Learned estimates of DFT results for real and hypothetical materials (not simulated directly)

With ML-r²SCAN+rVV10 on a learned potential's paths, we obtain for V_Sr migration in Sr2S [R-3m] (path: the easiest) a migration energy ΔE_m of 0.8 eV.

With ML-r2SCAN, we obtain for K3MoO5 [P21/c] an average electron effective mass of 30 m_e.

With ML-r²SCAN with HSE06 band edges, we obtain for a ScIr/GaN (000-1) Schottky contact (remark: this method failed a lab check) a φ_Bn of 0.9 eV.

With ML-r2SCAN, we obtain for a (10-2) slab of Y6Ga2S3 [C2/m] a surface energy of 0.8 J m-2.

Calculations on Pa-3 RuTe2(110) on P63mc GaN(10-10) with ML-r²SCAN+rVV10 (remark: this method failed a lab check) yield an ideal work of separation (W_sep) of 1.2 J m-2.

With ML-HSE06, we obtain for AgAuV2O6 [Cmcm] an estimated electronic band gap of 2.6 eV.

With ML-r²SCAN+rVV10, we obtain for amorphous Si0.53B0.25P0.22O1.98 (remark: a learned potential made the glass) a formation energy per atom of -2.7 eV/atom.

With ML-r2SCAN, we obtain for a Nb/GaSb (001) Schottky contact an interfacial energy of 0.5 J m-2.

Calculations on V_O migration in orthorhombic perovskite SrZrO3 [Pnma] (ion charge: -2, path: the easiest) with ML-HSE06 on a learned potential's paths yield a migration energy ΔE_m of 0.6 eV.

With ML-HSE06, we obtain for a (01-18) slab of Cs6CdP4 [R-3m] (from the bulk band edges) an ionisation energy of 2.0 eV.

With ML-r2SCAN, we obtain for Al12Fe9Ge4PtRh [P4/mmm] an estimated electronic band gap of 0.0 eV.

Calculations on VNi2Ga on AlN(0001) with ML-r²SCAN with HSE06 band edges (remark: this method failed a lab check) yield a φ_Bn of 2.4 eV.

Calculations on the K_Ba defect in rhombohedral double perovskite Ba2BiSbO6 with ML-r²SCAN with HSE06 band edges (remark: further charges may be stable) yield an ε(0/1-) − E_v of 0.1 eV.

With an ML model of a dielectric-dependent hybrid + spin-orbit coupling, we obtain for the LaAlxGa1−xO3 (x = 0.25)–LaAlxGa1−xO3 (x = 0.5) heterointerface on NaSbO3(001) (remark: this method failed a lab check) a valence band offset ΔE_v (positive if lower in LaAl0.5Ga0.5O3) of 0.0 eV.

With ML-r2SCAN, we obtain for Al2Tl14Si8Hg7Se29 [Cmm2] a formation energy of -0.5 eV/atom.

With ML-r²SCAN+rVV10, we obtain for a (001) slab of TiO(SeO3) [Pnma] an ionisation energy of 7.2 eV.

Calculations on CaScCF [R3m] with ML-HSE06 yield an estimated electronic band gap of 1.6 eV.

With ML-r²SCAN with HSE06 band edges, we obtain for the V_Sr defect in Sr2BiSbO6 [C2/m] (at the allowed chemical potentials that minimize its formation energy) (remark: further charges may be stable) a formation energy with the Fermi level at midgap of 0.0 eV.

Calculations on a Zr5Si3/3C-SiC (001) Schottky contact with ML-r²SCAN with HSE06 band edges (remark: this method failed a lab check) yield a φ_Bn of 0.4 eV.

With ML-r2SCAN, we obtain for a (101) slab of HoGa5Si [P4/mmm] a work function φ of 3.9 eV.

Calculations on K2Ge4O7 [P-421m] with ML-r2SCAN yield a rigidity modulus of 29 GPa.

Calculations on the RuB2 (001)/Sr3As4 (110) interface with ML-r²SCAN+rVV10 with HSE06 band edges (remark: this method failed a lab check) yield a φ_Bn of 0.4 eV.

Calculations on B and Ta on each other's sites in Ta4BC2 [Cmcm] (charge: 0) with ML-r2SCAN yield a formation energy of a close antisite pair of 9.8 eV.

Calculations on a (11-20) slab of NpTl2SnCl9 [R3m] (from the bulk band edges) with ML-HSE06 yield an ionisation energy of 7.1 eV.

Calculations on a (01-13) slab of Mg6Ir2Pt [P-3m1] with ML-r2SCAN yield a surface energy of 1.2 J m-2.

With ML-HSE06 + spin-orbit coupling, we obtain for the AlxGa1−xP (x = 0.5625)–In0.5Al0.125Ga0.375As0.6875P0.3125 heterointerface on InP(001) (remark: this method failed a lab check) a valence band offset ΔE_v (positive if lower in In0.5Al0.125Ga0.375As0.6875P0.3125) of -0.2 eV.

Calculations on amorphous Nb59Mo22Hf19 oxide with ML-r²SCAN+rVV10 (remark: a learned potential made the glass) yield a mass density (ρ) of 5.0 g cm⁻³.

Calculations on a (010) slab of GaAl3P4 [Pmn21] with ML-r2SCAN yield an ionisation energy of 5.8 eV.

With ML-r2SCAN, we obtain for the (010) surface of MnCu4 [Fmmm] a work function φ of 4.5 eV.

Calculations on Ca6Ga6AgAu8 [P4/mmm] with ML-r2SCAN yield an ω_p of 4.9 eV.

Calculations on the V_Cd (q = 0) defect in Rb10Cd3Cl16 [I4/m] (cadmium-rich environment) with ML-r²SCAN+rVV10 yield a defect formation enthalpy ΔH_f of 5.2 eV.

With ML-r²SCAN+rVV10 with HSE06 band edges, we obtain for the TiN (110)/1L ZrNCl junction (remark: this method failed a lab check) a φ_Bn of -0.2 eV.